These calculated values have been blurred a little, so none is exact

{"compound": "monoclinic HfO2", "space_group": "P21/c", "system": "Al on Hf's site next to In on Hf's site", "method": "approximate HSE06", "remark": "the host may rearrange around Al_Hf–In_Hf(+1); a lower state of Al_Hf–In_Hf(+1) may be missing; the host may rearrange around Al_Hf–In_Hf(0)", "transition level above valence band (+1/0) [eV]": 0.42}
{"compound": "monoclinic ZrO2", "space_group": "P21/c", "system": "C on O's site next to Cl on O's site", "method": "approximate HSE06", "remark": "a level of C_O–Cl_O may be missing", "transition level above valence band (+4/+3) [eV]": 2.4}